Estimates for ideal, clean interfaces

formula & method & remark & result \\
\hline
CoAl(110) (Pm-3m) on a Nd(0001) (P63/mmc) substrate & surrogate r2SCAN+rVV10 & - & ideal work of separation (W_sep) 3.1 J/m2 \\
P-62m Pd2Ge(11-21) on P63/mmc V2GaC(0001) & surrogate r2SCAN+rVV10 & - & ideal work of separation (W_sep) 4.3 J/m2 \\
CaTiSiO5(100) (P21/c) on a CdSe(10-10) (P63mc) substrate & surrogate r2SCAN+rVV10 & - & ideal work of separation (W_sep) 0.5 J/m2 \\
Re(0001) on a NiSi(011) substrate & surrogate r2SCAN+rVV10 & this method has passed no lab check, and failed one on pairs that react & separation work 4.1 J/m2 \\
Fd-3m HfMo2(111) on Fm-3m Cu(100) & surrogate r2SCAN+rVV10 & - & ideal work of separation (W_sep) 4 J/m2 \\
IrO2(100) (P42/mnm) on a WS2(0001) (P63/mmc) substrate & surrogate r2SCAN+rVV10 & this method failed a lab check: work of separation & ideal work of separation (W_sep) 0.3 J/m2 \\
Fm-3m Pt(111) on Pnma Pd3B(010) & surrogate r2SCAN+rVV10 & - & ideal work of separation (W_sep) 3.1 J/m2 \\
Ba2SnO4(001) (I4/mmm) on a MgAl2O4(100) (Fd-3m) substrate & surrogate r2SCAN+rVV10 & - & ideal work of separation (W_sep) 1.3 J/m2 \\